Q: What does ML-r2SCAN with HSE06 band edges give for a Pt$_2$Sn$_3$/β-Ga$_2$O$_3$ (010) Schottky contact (remark: this method failed a lab check)?
A: The φ$_{Bn}$ is 0.96 eV.

Q: What does ML-r2SCAN with HSE06 band edges give for Ca on ZnO(10-10) (remark: this method failed a lab check)?
A: The φ$_{Bn}$ is -0.21 eV.

Q: What does ML-r2SCAN with HSE06 band edges give for LaIr5 on GaSb(110) (remark: this method failed a lab check)?
A: The φ$_{Bn}$ is 0.33 eV.

Q: What does ML-r2SCAN with HSE06 band edges give for ZrVSi on Si(001) (remark: this method failed a lab check)?
A: The φ$_{Bn}$ is 0.30 eV.

Q: What does ML-r2SCAN with HSE06 band edges give for YTe on InGaP2(110) (remark: this method failed a lab check)?
A: The φ$_{Bn}$ is 0.76 eV.

Task: estimate the ML-r2SCAN with HSE06 band edges result for TiAl3 on 4H-SiC(000-1) (remark: this method failed a lab check).
Answer: φ$_{Bn}$ 2.23 eV

Q: What does ML-r2SCAN with HSE06 band edges give for a Ni$_3$Sn$_4$/InAlAs$_2$ (001) Schottky contact (remark: this method failed a lab check)?
A: The φ$_{Bn}$ is 0.62 eV.

Task: estimate the ML-r2SCAN with HSE06 band edges result for a PdSn$_3$/SiGe (110) Schottky contact (remark: this method failed a lab check).
Answer: φ$_{Bn}$ 0.83 eV

Q: What does ML-r2SCAN with HSE06 band edges give for a WP$_2$/AlN (000$\bar{1}$) Schottky contact (remark: this method failed a lab check)?
A: The φ$_{Bn}$ is 2.39 eV.

Task: estimate the ML-r2SCAN with HSE06 band edges result for CrPt3 on SiGe(110) (remark: this method failed a lab check).
Answer: φ$_{Bn}$ 0.82 eV

Q: What does ML-r2SCAN with HSE06 band edges give for a Ta$_5$Sb$_4$/AlSb (001) Schottky contact (remark: this method failed a lab check)?
A: The φ$_{Bn}$ is 1.04 eV.

Q: What does ML-r2SCAN with HSE06 band edges give for a TiSb$_2$/SiGe (110) Schottky contact (remark: this method failed a lab check)?
A: The φ$_{Bn}$ is 0.65 eV.

Q: What does ML-r2SCAN with HSE06 band edges give for a TaB/InGaAs$_2$ (001) Schottky contact (remark: this method failed a lab check)?
A: The φ$_{Bn}$ is 0.02 eV.

Task: estimate the ML-r2SCAN with HSE06 band edges result for TaPd3 on AlGaSb2(110) (remark: this method failed a lab check).
Answer: φ$_{Bn}$ 0.46 eV

Task: estimate the ML-r2SCAN with HSE06 band edges result for a TiNiGa/AlP (001) Schottky contact (remark: this method failed a lab check).
Answer: φ$_{Bn}$ 0.56 eV

Q: What does ML-r2SCAN with HSE06 band edges give for a V$_2$H/InGaP$_2$ (001) Schottky contact (remark: this method failed a lab check)?
A: The φ$_{Bn}$ is 0.81 eV.

Task: estimate the ML-r2SCAN with HSE06 band edges result for a VPt$_3$/α-Ga$_2$O$_3$ (0001) Schottky contact (remark: this method failed a lab check).
Answer: φ$_{Bn}$ 0.99 eV

Task: estimate the ML-r2SCAN with HSE06 band edges result for a ZrSi/AlN (10$\bar{1}$0) Schottky contact (remark: this method failed a lab check).
Answer: φ$_{Bn}$ 2.47 eV

Q: What does ML-r2SCAN with HSE06 band edges give for NbSn2 on AlAs(110) (remark: this method failed a lab check)?
A: The φ$_{Bn}$ is 0.97 eV.

Task: estimate the ML-r2SCAN with HSE06 band edges result for a Ta$_5$B$_6$/4H-SiC (000$\bar{1}$) Schottky contact (remark: this method failed a lab check).
Answer: φ$_{Bn}$ 1.03 eV

Task: estimate the ML-r2SCAN with HSE06 band edges result for a Sc$_5$Si$_3$/Si (110) Schottky contact, with interfacial Pt (remark: this method failed a lab check).
Answer: φ$_{Bn}$ 0.37 eV

Q: What does ML-r2SCAN with HSE06 band edges give for Ag3Sn on SiGe(001) (remark: this method failed a lab check)?
A: The φ$_{Bn}$ is 0.76 eV.

Task: estimate the ML-r2SCAN with HSE06 band edges result for RhPb on AlGaN2(000-1) (remark: this method failed a lab check).
Answer: φ$_{Bn}$ 3.04 eV

Q: What does ML-r2SCAN with HSE06 band edges give for a GdSi/c-BN (110) Schottky contact (remark: this method failed a lab check; 4f levels left out)?
A: The φ$_{Bn}$ is 2.51 eV.